{"formula": "manganese hafnium tantalum nitride (MnHf2TaN5)", "sg": "P-1", "case": "(011) face", "xc": "ML-DFT-r2SCAN", "surface energy per unit area [J m⁻²]": 1.54}
{"formula": "intermetallic CaCd2", "sg": "P6/mmm", "case": "(10-12) face", "xc": "ML-DFT-r2SCAN", "surface energy per unit area [J m⁻²]": 0.73}
{"formula": "intermetallic NiPd4Cu3", "sg": "P4/mmm", "case": "(210) face", "xc": "ML-DFT-r2SCAN", "surface energy per unit area [J m⁻²]": 1.78}
{"formula": "Ba3CaGa3", "sg": "P63/mmc", "case": "(0001) surface", "xc": "ML-DFT-r2SCAN", "surface energy per unit area [J m⁻²]": 0.42}